Estimated by a model fitted to DFT

{"formula": "diamond cubic Si", "sg": "Fd-3m", "case": "Co_i-Cu_i complex", "xc": "estimated HSE06", "binding energy associated with Co_i(+1) + Cu_i(0) → Co_i–Cu_i(+1) [eV]": 0.29}
{"formula": "4H-SiC", "case": "Ge on Si's site next to Sr on C's site", "xc": "ML-predicted HSE06", "E_B (neutral) [eV]": 0.4}
{"formula": "LiTaO3", "case": "H_i carrying total charge -1, rhombohedral", "xc": "surrogate HSE06", "activation energy for migration [eV]": 0.72}
{"formula": "diamond", "case": "nearest-neighbour pair of the N interstitial and an empty C lattice site", "xc": "surrogate HSE06", "remark": "shallow levels aren't counted", "position of the 0/-1 level above the VBM [eV]": 2.64}
{"formula": "monoclinic ZrO2", "sg": "P21/c", "case": "Cl substituting for O next to an In_Zr substitution", "xc": "ML-HSE06", "binding energy of the complex formed via Cl_O(+3) + In_Zr(-1) → Cl_O–In_Zr(+2) [eV]": 1.27}
{"formula": "monoclinic HfO2", "case": "Ba on Hf's site next to C on Hf's site", "xc": "ML-predicted HSE06", "remark": "shallow levels aren't counted", "location of ε(-4/-6) above the valence band edge [eV]": 5.55}
{"formula": "wurtzite GaN", "sg": "P63mc", "case": "complex of a Fe atom occupying a Ga site and a Ti atom occupying a Ga site", "xc": "ML-predicted HSE06", "remark": "shallow levels aren't counted", "E(+1/0) − E_VBM [eV]": 2.11}
{"formula": "zincite (ZnO)", "case": "Mg on Zn's site next to Te on O's site", "xc": "ML-predicted HSE06", "remark": "shallow levels aren't counted", "thermodynamic charge transition level (+2/+1) from the valence band [eV]": 0.35}
{"formula": "A-La2O3", "case": "lithium in place of one lanthanum atom beside bromine substituting for oxygen", "xc": "estimated HSE06", "defect-pair binding energy for Br_O(+1) + Li_La(+1) → Br_O–Li_La(+2) [eV]": 1.61}
{"formula": "cubic BAs", "sg": "F-43m", "case": "1NN complex of Ga at a site normally held by B with Ge occupying one B site", "xc": "estimated HSE06", "binding energy (positive if they attract) (between neutral defects) [eV]": -0.11}
{"formula": "ZB GaAs", "case": "nearest-neighbor pair of interstitial Be and La replacing a Ga atom", "xc": "ML-estimated HSE06", "binding energy in the neutral charge state [eV]": 0.27}
{"formula": "Al2O3", "sg": "C2/m", "case": "Al-site W with an adjacent Al vacancy in charge state -2, θ-phase", "xc": "ML-r2SCAN", "kinetic barrier to long-range diffusion [eV]": 3.1}
{"formula": "anatase TiO2", "sg": "I41/amd", "case": "Ba-on-Ti substitution and As substituting for O side by side", "xc": "estimated HSE06", "remark": "shallow levels aren't counted", "+3/+1 level relative to the VBM [eV]": 2.52}
{"formula": "cubic In2O3", "case": "Ga occupying one In site next to C at an interstitial site", "xc": "ML-estimated HSE06", "remark": "shallow levels aren't counted", "transition level for +2/+1 relative to the VBM [eV]": 2.5}
{"formula": "bulk 2H-MoS2", "case": "complex of a Cu interstitial and an O atom at an interstitial site", "xc": "estimated HSE06", "defect-pair binding energy for Cu_i(-1) + O_i(0) → Cu_i–O_i(-1) [eV]": 0.14}
{"formula": "rhombohedral LaAlO3", "case": "As_La-Sr_Al pair", "xc": "ML-HSE06", "binding energy (positive if they attract) (As_La(-2) + Sr_Al(-1) → As_La–Sr_Al(-3)) [eV]": 0.39}